Surrogate-model predictions

Formula & Symmetry & Case & Method & Result \\
\hline
monoclinic HfO2 & P21/c & O on Hf's site next to interstitial Cr & surrogate HSE06 & pairing energy (Fermi energy at mid-gap, positive means attraction) 2.68 eV \\
2H-WS$_2$ & P6$_3$/mmc, #194 & substitutional phosphorus on the sulfur site next to substitutional molybdenum on the tungsten site & ML-estimated HSE06 & pairing energy (Mo$_{\mathrm{W}}$ (q = 0) + P$_{\mathrm{S}}$ (q = -1) → (Mo$_{\mathrm{W}}$–P$_{\mathrm{S}}$) (q = -1), positive means attraction) -0.12 eV \\
A-La$_2$O$_3$ & - & substitutional nickel on the lanthanum site next to substitutional germanium on the lanthanum site & ML-predicted HSE06 & pairing energy (Ge$_{\mathrm{La}}$ (q = -1) + Ni$_{\mathrm{La}}$ (q = -2) → (Ge$_{\mathrm{La}}$–Ni$_{\mathrm{La}}$) (q = -3), positive means attraction) 0.35 eV \\
wurtzite AlN & P63mc & Mn on Al's site next to Sb on Al's site & estimated HSE06 & pairing energy (neutral defects, positive means attraction) 2.14 eV \\
α-quartz SiO$_2$ & - & silicon on the oxygen site next to substitutional boron on the silicon site & estimated HSE06 & pairing energy (B$_{\mathrm{Si}}$ (q = -1) + Si$_{\mathrm{O}}$ (q = +2) → (B$_{\mathrm{Si}}$–Si$_{\mathrm{O}}$) (q = +1), positive means attraction) 4.92 eV \\
wurtzite ZnO & P63mc & Al on Zn's site next to S on O's site & estimated HSE06 & pairing energy (Fermi energy at mid-gap, positive means attraction) -0.33 eV \\
2H-WSe$_2$ & P6$_3$/mmc, #194 & substitutional hafnium on the tungsten site next to substitutional chlorine on the selenium site & ML-estimated HSE06 & pairing energy (Cl$_{\mathrm{Se}}$ (q = +1) + Hf$_{\mathrm{W}}$ (q = -2) → (Cl$_{\mathrm{Se}}$–Hf$_{\mathrm{W}}$) (q = -1), positive means attraction) 1.39 eV \\
zinc-blende AlAs & F-43m & Se on As's site next to interstitial Cu & surrogate HSE06 & pairing energy (Se$_{\mathrm{As}}$ (q = +1) + Cu$_{\mathrm{i}}$ (q = +1) → (Se$_{\mathrm{As}}$–Cu$_{\mathrm{i}}$) (q = +2), positive means attraction) -0.36 eV \\
BN & F-43m, #216 & substitutional antimony on the boron site next to substitutional aluminum on the boron site & surrogate HSE06 & pairing energy (Fermi energy at mid-gap, positive means attraction) -0.11 eV \\
Cu2O & Pn-3m & As on O's site next to interstitial H & estimated HSE06 & pairing energy (As$_{\mathrm{O}}$ (q = -1) + H$_{\mathrm{i}}$ (q = 0) → (As$_{\mathrm{O}}$–H$_{\mathrm{i}}$) (q = -1), positive means attraction) 0.11 eV \\
zinc-blende GaSb & F-43m, #216 & substitutional strontium on the gallium site next to substitutional scandium on the gallium site & ML-HSE06 & pairing energy (neutral defects, positive means attraction) 0.02 eV \\
zinc-blende ZnS & F-43m, #216 & nickel in an interstitial position next to iron in an interstitial position & ML-HSE06 & pairing energy (Fermi energy at the valence band edge, positive means attraction) -1.45 eV \\
theta-Al$_2$O$_3$ & - & fluorine in an interstitial position next to substitutional iron on the aluminum site & surrogate HSE06 & pairing energy (Fe$_{\mathrm{Al}}$ (q = -1) + F$_{\mathrm{i}}$ (q = -1) → (Fe$_{\mathrm{Al}}$–F$_{\mathrm{i}}$) (q = -2), positive means attraction) -0.17 eV \\
ceria (CeO2) & Fm-3m & F on O's site next to interstitial H & ML-estimated HSE06 & pairing energy (neutral defects, positive means attraction) 0.12 eV \\
cubic Y$_2$O$_3$ & - & substitutional magnesium on the yttrium site next to substitutional carbon on the oxygen site & estimated HSE06 & pairing energy (Fermi energy at the conduction band edge, positive means attraction) -0.64 eV \\
MgO & Fm-3m, #225 & cobalt in an interstitial position next to substitutional barium on the magnesium site & estimated HSE06 & pairing energy (Ba$_{\mathrm{Mg}}$ (q = 0) + Co$_{\mathrm{i}}$ (q = +3) → (Ba$_{\mathrm{Mg}}$–Co$_{\mathrm{i}}$) (q = +3), positive means attraction) 0.19 eV \\